Surrogate-model predictions (not simulated directly)

We ran ML-r2SCAN on Sr3SnTcO6 (R-3c, No. 167) and found that its ΔHf is -2.43 eV per atom.

When a (01-12) slab of TiZn2Ga (P3121, No. 152) is calculated with ML-r2SCAN, the γ_surf is 1.53 J m-2.